Estimates for ideal, clean interfaces

We ran surrogate r2SCAN+rVV10 on Pnma SrZrO3(010) on Pna21 BiInO3(110) and found that its work of separation is 1.47 J/m².